{"compound": "SnSrTeO6", "space_group": "P312, #149", "system": "tin vacancy, in the growth that favours it most", "method": "ML-r2SCAN with HSE06 band edges", "remark": "further charges may be stable", "formation energy at the VBM for charge state +2 [eV]": 3.9}
{"compound": "GaAlP2", "space_group": "I-42d", "system": "Co on Ga's site, in the growth that favours it most", "method": "ML-r2SCAN with HSE06 band edges", "remark": "further charges may be stable", "formation energy at the VBM for charge state +2 [eV]": 2.0}
{"compound": "CdNaAgSiSe4", "space_group": "I-4, #82", "system": "selenium vacancy, in the growth that favours it most", "method": "ML-r2SCAN with HSE06 band edges", "remark": "further charges may be stable", "formation energy at the VBM for charge state +2 [eV]": 0.8}
{"compound": "AsInO3", "space_group": "Pnma, #62", "system": "arsenic-on-indium antisite defect, in the growth that favours it most", "method": "ML-r2SCAN with HSE06 band edges", "remark": "further charges may be stable", "formation energy at the VBM for charge state +2 [eV]": -1.5}
{"compound": "Bi6ZnO7(PO4)2", "space_group": "C2", "system": "Gd on Bi's site, in the growth that favours it most", "method": "ML-r2SCAN with HSE06 band edges", "remark": "further charges may be stable", "formation energy at the VBM for charge state +2 [eV]": -0.7}
{"compound": "Cu4In8NaCs3Te16", "space_group": "P-1, #2", "system": "indium vacancy, in the growth that favours it most", "method": "ML-r2SCAN with HSE06 band edges", "remark": "further charges may be stable", "formation energy at the VBM for charge state +2 [eV]": 1.4}
{"compound": "Sr2P2S6", "space_group": "P2_1/c, #14", "system": "arsenic on the sulfur site, in the growth that favours it most", "method": "ML-r2SCAN with HSE06 band edges", "remark": "further charges may be stable", "formation energy at the VBM for charge state +2 [eV]": -0.1}
{"compound": "Mg2Bi2Se5", "space_group": "I41/amd", "system": "interstitial Se, in the growth that favours it most", "method": "ML-r2SCAN+rVV10 with HSE06 band edges", "remark": "further charges may be stable", "formation energy at the VBM for charge state +2 [eV]": 0.7}
{"compound": "U2Mg18Hf3O30", "space_group": "Amm2, #38", "system": "nitrogen on the oxygen site, in the growth that favours it most", "method": "ML-r2SCAN with HSE06 band edges", "remark": "further charges may be stable", "formation energy at the VBM for charge state +2 [eV]": 1.9}
{"compound": "LuTaO4", "space_group": "C2/c", "system": "N on O's site, in the growth that favours it most", "method": "ML-r2SCAN with HSE06 band edges", "remark": "further charges may be stable", "formation energy at the VBM for charge state +2 [eV]": -1.0}
{"compound": "Mn7BeSe8", "space_group": "F-43m, #216", "system": "selenium self-interstitial, in the growth that favours it most", "method": "ML-r2SCAN with HSE06 band edges", "remark": "further charges may be stable", "formation energy at the VBM for charge state +2 [eV]": 1.1}
{"compound": "LiTaSiO5", "space_group": "C2/c", "system": "Co on Ta's site, in the growth that favours it most", "method": "ML-r2SCAN with HSE06 band edges", "remark": "further charges may be stable", "formation energy at the VBM for charge state +2 [eV]": 1.8}
{"compound": "TmMoO4F", "space_group": "C2/m", "system": "As on O's site, in the growth that favours it most", "method": "ML-r2SCAN with HSE06 band edges", "remark": "further charges may be stable", "formation energy at the VBM for charge state +2 [eV]": -1.5}
{"compound": "CaSi2S5", "space_group": "P-1, #2", "system": "sulfur vacancy, in the growth that favours it most", "method": "ML-r2SCAN with HSE06 band edges", "remark": "further charges may be stable", "formation energy at the VBM for charge state +2 [eV]": -1.4}
{"compound": "Pb4SiTi3O12", "space_group": "I4mm, #107", "system": "oxygen vacancy, in the growth that favours it most", "method": "ML-r2SCAN with HSE06 band edges", "remark": "further charges may be stable", "formation energy at the VBM for charge state +2 [eV]": -2.7}
{"compound": "InLiCs2As2", "space_group": "Cmce, #64", "system": "arsenic self-interstitial, in the growth that favours it most", "method": "ML-r2SCAN+rVV10 with HSE06 band edges", "remark": "further charges may be stable", "formation energy at the VBM for charge state +2 [eV]": 1.4}